Estimates for ideal, clean interfaces

| compound | functional | work per unit area to separate the interface into two free surfaces [J m⁻²] |
|---|---|---|
| hexagonal Cr2AlC(0001) grown on hexagonal NbN(10-10) | ML-r²SCAN+rVV10 | 4.01 |